Rough figures, taken from calculations and perturbed at random.

The metastable (5+/4+) defect level above the top of the valence band that approximate HSE06 hybrid DFT assigns to the F–S complex (FO–SO) in monoclinic hafnium oxide (remark: F_O–S_O(+5) may not be converged; a level of F_O–S_O may be missing) is about 2.23 eV.
Approximate PBE0 predicts the metastable (2-/3-) defect level above the top of the valence band for N on O's site next to Ta on Hf's site in HfZrO4 (Pc, an ordered alloy) to be about 6.07 eV.
The short answer is that the approximate HSE06 hybrid DFT metastable (1+/0) defect level above the top of the valence band for the Ge–H complex (Ge_Si–H_i) in beta-silicon nitride (P63/m, No. 176) is 3.6 eV.
Approximate HSE06 hybrid DFT predicts the metastable (2-/3-) defect level above the top of the valence band for the H–O complex (H_i–O_i) in monoclinic hafnium oxide (P21/c, No. 14) to be about 3.96 eV.
Evaluating the metastable (1-/2-) defect level above the top of the valence band for the C–Sn complex (CO–SnHf) in monoclinic hafnium oxide with approximate PBE0 gives 3.86 eV.
The entry for the Ga–Ta complex (GaHf–TaHf) in monoclinic HZO (Pc, No. 7, ordered alloy) (remark: some electrons of Ga_Hf–Ta_Hf(-4) may be the host's own; the host may rearrange around Ga_Hf–Ta_Hf(-4)) records the approximate r2SCAN meta-GGA metastable (3-/4-) defect level above the top of the valence band as 4.5 eV.
Applied to the O vacancy (VO) in A-type lanthanum oxide (remark: a level of v_O(-1) may be missing), approximate HSE06 hybrid DFT gives the metastable (1-/2-) defect level above the top of the valence band as about 4.71 eV.
Checked the approximate r2SCAN meta-GGA metastable (1+/0) defect level above the top of the valence band for the C–F complex (C_Ge–F_i) in germanium-I and got 0.67 eV.
The approximate r2SCAN meta-GGA data give the metastable (0/1-) defect level above the top of the valence band for the Al–F complex (AlSi–FO) in sinoite (disilicon dinitride oxide) as 4.81 eV.
For the metastable (2+/1+) defect level above the top of the valence band for the Te–vacancy complex (TeAs–VAs) in zincblende gallium arsenide (F-43m, No. 216) (remark: Te_As–v_As can rearrange into a lower defect), the approximate r2SCAN meta-GGA value is about -0.03 eV.
Entry for the N–Y complex (NO–YAl) in alpha-alumina: approximate PBE0 metastable (2+/1+) defect level above the top of the valence band = 1.7 eV.
Going by approximate PBE0, the metastable (3-/4-) defect level above the top of the valence band for a lanthanum–oxygen divacancy (VLa–VO) in hexagonal lanthanum oxide (P-3m1, No. 164) should be 5.5 eV.
For the C–H complex (C_O–H_i) in α-alumina (R-3c, No. 167) (remark: C_O–H_i(+7) may not be converged), approximate HSE06 hybrid DFT gives the metastable (7+/6+) defect level above the top of the valence band as 1.07 eV.
If you need the metastable (2-/3-) defect level above the top of the valence band for Ga on Al's site next to interstitial O in alpha-Al2O3 (R-3c), approximate HSE06 hybrid DFT gives 8.35 eV.
At the approximate HSE06 hybrid DFT level, the metastable (5-/6-) defect level above the top of the valence band for Sc on Hf's site next to Ti on Hf's site in HfO2 (Pca21) (remark: some electrons of Sc_Hf–Ti_Hf(-6) may be the host's own; Sc_Hf–Ti_Hf(-6) may not be converged) is 5.55 eV.
Turning to the C–C complex (CAl–CAl) in α-alumina, the approximate r2SCAN meta-GGA metastable (2+/1+) defect level above the top of the valence band amounts to 3.7 eV.
Based on approximate HSE06 hybrid DFT, the metastable (5-/6-) defect level above the top of the valence band for a vacancy of O next to a vacancy of Zr in HfZrO4 (Pc, an ordered alloy) (remark: v_O–v_Zr(-6) may not be converged) is estimated at about 5.46 eV.
The approximate r2SCAN meta-GGA functional places the metastable (1+/0) defect level above the top of the valence band for the C–Hf complex (CO–HfIn) in c-indium oxide at 1.55 eV.
